Estimated by a model fitted to DFT

* Rh(100)/tetragonal BaTiO3(110) interface: ML-r2SCAN+rVV10 (remark: this method failed a lab check: work of separation) work of separation W_sep 1.59 J m⁻²
* P63/mmc Dy(0001) on P-31m InSiTe3(0001): ML-r2SCAN+rVV10 (remark: this method failed a lab check: work of separation) work of separation W_sep 1.94 J m⁻²
* LaPt2(111)/hexagonal MoTe2(0001) interface: ML-r2SCAN+rVV10 (remark: this method failed a lab check: work of separation) work of separation W_sep 1.27 J m⁻²
* YCu5(0001)/MgMoN2(0001) interface: ML-r2SCAN+rVV10 (remark: this method failed a lab check: work of separation) work of separation W_sep 2.06 J m⁻²
* Ni2B(110)/YB4(100) interface: ML-r2SCAN+rVV10 work of separation W_sep 3.64 J m⁻²
* Pm-3m YZn(110) on F-43m HfPdSn(110): ML-r2SCAN+rVV10 (remark: this method failed a lab check: work of separation) work of separation W_sep 2.82 J m⁻²
* NbRuSb(110)/PrAlO3(11-20) interface: ML-r2SCAN+rVV10 work of separation W_sep 1.8 J m⁻²
* RuAl(111)/KDyS2(0001) interface: ML-r2SCAN+rVV10 (remark: this method failed a lab check: work of separation) work of separation W_sep 0.92 J m⁻²
* I4/mcm Fe2B(001) on Fm-3m VH2(111): ML-r2SCAN+rVV10 work of separation W_sep 4.02 J m⁻²
* interface between Ba(110) and B-terminated ScB2(0001): ML-r2SCAN+rVV10 (remark: this method has passed no lab check, and failed one on pairs that react) work of separation W_sep 3.11 J m⁻²
* V3Ge(110)/tetragonal MoO2(100) interface: ML-r2SCAN+rVV10 work of separation W_sep 3.77 J m⁻²
* Rh(111)/TbTe(100) interface: ML-r2SCAN+rVV10 work of separation W_sep 2.75 J m⁻²
* IrAs3(100)/Cu2CdGeTe4(001) interface: ML-r2SCAN+rVV10 work of separation W_sep 0.8 J m⁻²
* TiSi2(021) (Cmcm)/YB2(11-20) interface: ML-r2SCAN+rVV10 work of separation W_sep 2.37 J m⁻²
* Pa(110)/Nb2C(100) interface: ML-r2SCAN+rVV10 work of separation W_sep 4.57 J m⁻²
* P63/mmc Ti2AlC(0001) on I41/a CaZnF4(101): ML-r2SCAN+rVV10 (remark: this method failed a lab check: work of separation) work of separation W_sep 2.88 J m⁻²